Approximate values: calculated results with some random noise added.

Q: What is the approximate PBE0 (1+/0) level relative to the valence band maximum for Zn on the Ga site paired with a Hf atom occupying an In lattice site in ZnGaInO₄ (P2/m, no. 10, atomically ordered alloy)? A: 1.0 eV.
According to approximate r2SCAN, the (1-/2-) level relative to the valence band maximum for Al on C's site next to Al on C's site in C (Fd-3m) equals about 4.01 eV.
As for C on Al's site next to Hf on Al's site in alpha-Al2O3 (R-3c) (remark: C_Al–Hf_Al(0) has rearranged away from the named sites; C_Al–Hf_Al(-2) has rearranged away from the named sites), the (0/2-) level relative to the valence band maximum with approximate PBE0 comes out at about 6.1 eV.
In this work, the (1+/0) level relative to the valence band maximum for a W vacancy paired with a Cl atom occupying a Se lattice site in 2H-WSe₂ (remark: at or just beyond a band edge in HSE06) at the approximate r2SCAN level is -0.4 eV.
Our approximate HSE06 estimate of the (2+/1+) level relative to the valence band maximum for a Ti atom occupying a Hf lattice site paired with a Sc atom occupying a Hf lattice site in ZrHfO₄ (Pc, no. 7, atomically ordered alloy) (remark: the host may rearrange around Sc_Hf–Ti_Hf(+1); the host may rearrange around Sc_Hf–Ti_Hf(+2)) is about 0.3 eV.
Here the (0/1-) level relative to the valence band maximum for a Ga atom occupying a Zr lattice site in monoclinic ZrO₂ is given by approximate HSE06 as 0.36 eV.
Applied to a Nb atom occupying a Zr lattice site paired with a Mg atom occupying a Zr lattice site in monoclinic ZrO₂ (P2₁/c, no. 14), approximate r2SCAN gives the (1-/2-) level relative to the valence band maximum as about 4.0 eV.
Within approximate HSE06, the (6+/4+) level relative to the valence band maximum for a Zr atom occupying a Hf lattice site paired with a C atom occupying an O lattice site in monoclinic HfO₂ (P2₁/c, no. 14) (remark: C_O–Zr_Hf(+6) has rearranged away from the named sites; C_O–Zr_Hf(+6) may not be converged) comes to about 1.97 eV.
Approximate HSE06 (3+/0) level relative to the valence band maximum for N on O's site next to interstitial H in cubic Sc2O3 (Ia-3): 1.57 eV.
The table lists the approximate r2SCAN (0/1-) level relative to the valence band maximum for an O interstitial paired with a Pt substitutional in c-Si as 0.86 eV.
System: a Li interstitial paired with a Ba atom occupying a Hf lattice site in monoclinic HfO₂ (P2₁/c, no. 14) (remark: at or just beyond a band edge in HSE06); functional: approximate r2SCAN; (1-/3-) level relative to the valence band maximum: about 4.4 eV.
The entry for a Nb atom occupying a Sn lattice site paired with a N atom occupying an O lattice site in rutile SnO₂ (P4₂/mnm, no. 136) records the approximate HSE06 (1+/0) level relative to the valence band maximum as about 1.17 eV.
For a H interstitial paired with a H interstitial in Cu₂O (Pn3̄m, no. 224) (remark: the host may rearrange around H_i–H_i(-2)), the (0/2-) level relative to the valence band maximum at the approximate HSE06 level of theory is 2.0 eV.
The approximate PBE0 number for the (1+/0) level relative to the valence band maximum of an oxygen–lanthanum divacancy in rhombohedral AlLaO₃ is 1.48 eV.
Evaluating the (0/1-) level relative to the valence band maximum for Be vacancy in wurtzite BeO (P63mc) with approximate HSE06 gives 1.82 eV.
Turning to the O self-interstitial paired with a Si atom occupying an Al lattice site in corundum (Al₂O₃), the approximate HSE06 (1+/1-) level relative to the valence band maximum amounts to about 4.34 eV.
Estimated (1+/0) level relative to the valence band maximum for N on the B site in hexagonal BN (approximate r2SCAN): 1.4 eV.
The (0/1-) level relative to the valence band maximum that approximate PBE0 assigns to a Zr atom occupying an Al lattice site paired with an O atom occupying a N lattice site in w-AlN is 4.99 eV.
